# Surrogate-model predictions for materials that may not exist

Compound, Space group, System, Theory, Formation energy [eV]
K2ZnSbH, "P2_1/m, #11", "neutral vacancy on the Zn sublattice, μ_Zn at the Zn-rich limit", ML-r2SCAN+rVV10, 1.35